Output of a DFT surrogate for materials that may not exist:

Calculations on NaS (space group Pa3̄) with ML-r2SCAN yield a G of 15.0 GPa.

Calculations on the Fe₄Si₇Ta₄(301) surface (space group I4/mmm) with ML-r2SCAN yield a vacuum work function of 4.57 eV.

With ML-r2SCAN, we obtain for CoPdZn₆ (space group Pmm2) a ΔEf of -0.17 eV/atom.

Calculations on TlSn2Br5 (space group Iba2) with ML-r2SCAN+rVV10 yield a CBM effective mass of 0.56 m₀.

With ML-r2SCAN with HSE06 band edges, we obtain for interstitial O in layered perovskite Ca₃O₇Ti₂ (under the most favorable growth conditions for the defect) (remark: further charges may be stable) a formation energy (EF = Eg/2) of 1.97 eV.

With ML-r2SCAN with HSE06 band edges, we obtain for an Al dopant on a Si site in RuSi (space group P2₁3) (remark: further charges may be stable) an acceptor ionization energy (0/−) of 0.00 eV.

Calculations on CaSe(100)/LiI(110) with ML-r2SCAN+rVV10 with HSE06 band edges yield a VBM of CaSe relative to LiI of 0.73 eV.

Calculations on amorphous La64Na25Mg11 oxide with ML-r2SCAN+rVV10 (remark: a learned potential made the glass) yield an E_form of -3.21 eV/atom.

Calculations on Fe₁₂Ru₂Ta₅W₃Zn₈ (space group P3̄m1) with ML-r2SCAN yield a predicted bandgap of 0.00 eV.

With ML-r2SCAN, we obtain for the Ta₂Se/BeTe(001) interface a γ_int of 0.13 J m⁻².

Calculations on the (110) surface of RuNi2MgSn2 (space group Aem2) with ML-r2SCAN yield a specific surface energy of 1.33 J m⁻².

Calculations on Li₂PbS₄Zn (space group Pc) with ML-r2SCAN yield an ε∞ of 5.32.

With ML-r2SCAN+D3, we obtain for amorphous Ge43Ga8Te40Se9 (remark: a learned potential made the glass) a predicted bandgap energy with band tails omitted of 1.09 eV.

Calculations on an Ag₂F(011̄1)/ZnSe(100) junction with ML-r2SCAN+rVV10 (remark: this method failed a lab check) yield a work of separation W_sep of 1.01 J m⁻².

Calculations on Co₆MgZn₅ (space group Immm) with ML-r2SCAN yield a ΔEf of 0.08 eV/atom.

Calculations on a Nb₃Pt(100)/ZnSe(110) junction with ML-r2SCAN+rVV10 (remark: this method failed a lab check) yield a work of separation W_sep of 2.11 J m⁻².

With ML-HSE06, we obtain for interstitial Na in CsNaS (space group Pnma) (remark: further charges may be stable) a (+/0) thermodynamic transition level above the valence band edge of 3.44 eV.

Calculations on Cl₁₄Cs₆PuZr (space group Cm) with ML-r2SCAN+rVV10 yield an effective hole mass of 10.9 m₀.

With ML-HSE06+SOC, we obtain for the Al₀.₅₆₂₅Ga₀.₄₃₇₅As₀.₈₁₂₅P₀.₁₈₇₅/AlP heterojunction on a (001) In₀.₃₇₅Ga₀.₆₂₅As substrate (remark: this method failed a lab check) a VBM of Al₀.₅₆₂₅Ga₀.₄₃₇₅As₀.₈₁₂₅P₀.₁₈₇₅ relative to AlP of 0.46 eV.

With ML-r2SCAN, we obtain for the PdCoO₂/AlN(0001̄) interface a γ_int of -3.69 J m⁻².

Calculations on a-TeO₂-BaO-ZrO₂-GeO₂ (molar ratio 56:22:17:5) with ML-r2SCAN+rVV10 (remark: a learned potential made the glass) yield a density ρ of 5.26 g/cm³.

Calculations on a-Si₀.₆₁Nb₀.₂₈Mg₀.₁₁O₁.₀₆N₀.₆₅ with ML-HSE06 (remark: a learned potential made the glass) yield a predicted band gap Eg including band-tail states of 3.06 eV.

Calculations on a-ZnO-In₂O₃-Ga₂O₃ (20.3 mol% In₂O₃ and 19.6 mol% Ga₂O₃, balance ZnO) with ML-r2SCAN+rVV10 (remark: a learned potential made the glass) yield a Young's modulus of elasticity of 100 GPa.

Calculations on In0.9375Al0.0625As0.9375Sb0.0625/In0.25Al0.75As on GaSb(110) with ML-HSE06+SOC (remark: this method failed a lab check) yield a VBM of In₀.₉₃₇₅Al₀.₀₆₂₅As₀.₉₃₇₅Sb₀.₀₆₂₅ relative to In₀.₂₅Al₀.₇₅As of 0.18 eV.

Calculations on the AuZn/ZnO(0001) interface with ML-r2SCAN yield a γ_int of 0.76 J m⁻².

With ML-r2SCAN, we obtain for a dilute Zn solute in La (space group P6₃/mmc) a dissolution energy from the elemental solute of -0.20 eV.

With ML-r2SCAN+U, we obtain for AsMnO₅ (space group C2/c) a B0 of 80 GPa.

With ML-r2SCAN+rVV10, we obtain for Ba6Sn7S20 (space group C2/c) an effective hole mass of 3.9 m₀.

With ML-HSE06, we obtain for a Cr dopant on a Ga site in GaN (space group P6₃mc) (remark: further charges may be stable) a (+/0) thermodynamic transition level above the valence band edge of 2.13 eV.

With ML-r2SCAN with HSE06 band edges, we obtain for the IrSn₂/ZnO(101̄0) interface (remark: this method failed a lab check) a φBn of 0.04 eV.

With ML-r2SCAN, we obtain for the (021) surface of SrCa2CuZn2Si3 (space group Cmcm) a specific surface energy of 1.04 J m⁻².

With ML-r2SCAN with HSE06's shift, we obtain for amorphous Al61Zr21Hf18 oxide (remark: a learned potential made the glass; this method failed a lab check) a predicted E_Tauc of 5.55 eV.